Per our discussion, K5Cs2PrF10 has an ML-estimated volume per atom of 20 Å³ per atom.